Estimated by a model fitted to DFT

tetragonal SrTiO3, Se on O's site next to a vacancy of Sr by ML-HSE06 → reaction energy gain for Se_O(0) + v_Sr(-2) → Se_O–v_Sr(-2) 0.41 eV
LaAlO3, interstitial H atoms carrying total charge +1, rhombohedral by ML-HSE06 → migration barrier 0.48 eV
zinc-blende ZnTe, Se-on-Te substitution with a single Re atom replacing Zn as its nearest neighbour by ML-estimated HSE06 (remark: shallow levels aren't counted) → 0/-1 charge-state transition energy above the VBM 1.76 eV
wurtzite ZnO, K interstitial with one Ag atom in place of a host Zn atom as its nearest neighbour by ML-estimated HSE06 (remark: shallow levels aren't counted) → transition level below conduction band (+1/0) 1.87 eV
c-Si, Co_i-O_i pair by estimated HSE06 → Fermi-level-dependent binding energy at the valence band's top 0.41 eV
bixbyite Y2O3, C_O substitutional defect paired with Si at a site normally held by O at nearest-neighbour distance by surrogate HSE06 → charge-neutral pair binding energy 3.65 eV
cubic Sc2O3 (space group Ia-3), one Fe atom in place of a host Sc atom adjacent to the Ba_Sc substitutional defect by ML-predicted HSE06 (remark: shallow levels aren't counted) → +1/0 level relative to the VBM 0.87 eV
zinc-blende AlAs, 1NN complex of the N_As substitutional defect with S on the As sublattice by ML-predicted HSE06 → complex binding energy, N_As(0) + S_As(+1) → N_As–S_As(+1) 0.02 eV
monoclinic Ga2O3, magnesium in place of one gallium atom beside an As_O substitution by estimated HSE06 (remark: shallow levels aren't counted) → E(+2/0) − E_VBM 2.29 eV
monoclinic HfO2, Cd_Hf-Li_Hf pair by ML-estimated HSE06 → binding energy of the complex formed via Cd_Hf(-2) + Li_Hf(-1) → Cd_Hf–Li_Hf(-3) 0.33 eV
MgO (space group Fm-3m), first-neighbour pair formed by a single C interstitial and As substituting for O by ML-estimated HSE06 → binding energy (positive if they attract) (As_O(0) + C_i(+2) → As_O–C_i(+2)) 2.05 eV
Al2O3 (space group C2/m), migration of interstitial rhenium, θ-phase, charge 0 by ML-estimated r2SCAN → long-range migration barrier 0.51 eV
SiO2, Y atom at an interstitial site in the +3 charge state, α-quartz by ML-HSE06 → kinetic barrier to long-range diffusion 0.56 eV
bixbyite In2O3, 1NN complex of Ca occupying one In site with the Li_i defect by ML-predicted HSE06 → binding energy (positive if they attract) (Ca_In(-1) + Li_i(+1) → Ca_In–Li_i(0)) 0.56 eV
anatase (TiO2), Cl at an interstitial site and one P atom in place of a host Ti atom side by side by ML-predicted HSE06 → equilibrium binding energy at the conduction band's bottom 0.48 eV
wurtzite GaN (space group P63mc), nearest-neighbor pair of substitutional P on the N sublattice and P at a Ga site by estimated HSE06 → binding energy (positive if they attract) (between neutral defects) 1.04 eV
ZrO2, Fe_int with charge +3, tetragonal by ML-predicted r2SCAN → diffusion barrier 2.33 eV
zinc-blende GaAs (space group F-43m), Li on Ga's site next to O on As's site by ML-predicted HSE06 (remark: shallow levels aren't counted) → transition level above valence band (0/-1) 0.06 eV
rhombohedral YOF, -1 state of Bi interstitial by estimated r2SCAN → migration enthalpy 1.35 eV
4H-SiC (space group P63mc), Ti on Si's site next to interstitial C by ML-HSE06 → fixed-charge binding energy for Ti_Si(0) + C_i(+1) → Ti_Si–C_i(+1) 0.96 eV
crystalline InGaZnO4, with Ga and Zn ordered in rows, F on O's site next to Zr on In's site by surrogate HSE06 → charge-neutral pair binding energy -0.25 eV
sinoite (Si2N2O), Nb occupying one Si site and one K atom in place of a host Si atom on neighbouring sites by ML-HSE06 → fixed-charge binding energy (q = -1) 1.94 eV
2H-AlN, magnesium replacing an aluminum atom beside substitutional arsenic on the nitrogen sublattice by ML-estimated HSE06 → fixed-charge binding energy for As_N(+1) + Mg_Al(0) → As_N–Mg_Al(+1) 1.61 eV
zinc-blende InP, nearest-neighbour configuration of interstitial Mn and an interstitial Mn atom by estimated HSE06 → pair binding energy (Mn_i(+1) + Mn_i(+1) → Mn_i–Mn_i(+2)) 0.43 eV
rutile GeO2, nearest-neighbour pair of Cl occupying one O site and a single Mg atom replacing Ge by ML-predicted HSE06 (remark: shallow levels aren't counted) → thermodynamic +1/0 level above the valence band 0.68 eV
zinc-blende ZnS, +1 state of Re(Zn) diffusing via V(Zn) by ML-HSE06 → migration barrier 2.07 eV
h-BN (space group P63/mmc), C occupying one B site as a nearest neighbour of P substituting for N by ML-estimated HSE06 → binding energy of the +1 complex 1.05 eV
HfZrO4 (space group Pc), La on the Hf sublattice paired with substitutional Lu on the Hf site at nearest-neighbour distance, an ordered alloy by ML-estimated HSE06 → binding energy (positive if they attract) (La_Hf(+1) + Lu_Hf(-1) → La_Hf–Lu_Hf(0)) 0.71 eV
CuAu-I ordered InGaAs2 (space group P-4m2), tantalum at an indium site next to zirconium substituting for gallium, an ordered alloy by surrogate HSE06 → binding energy (positive if they attract) (between neutral defects) 0.13 eV
BAs (space group F-43m), lutetium migration by the vacancy mechanism, zinc-blende, on B's site, paired with a vacancy of B, charge -1 by ML-estimated r2SCAN → energy barrier for diffusion (excluding formation) 3.8 eV
germanium, Te on Ge's site next to interstitial Li by ML-estimated HSE06 (remark: shallow levels aren't counted) → position of the +3/+1 level above the VBM 0.44 eV
ZrSiO4 (space group I41/amd), vacancy left by a missing Si atom and Cr at an interstitial site side by side by ML-predicted HSE06 → association energy for v_Si(-4) + Cr_i(+2) → v_Si–Cr_i(-2) 5.32 eV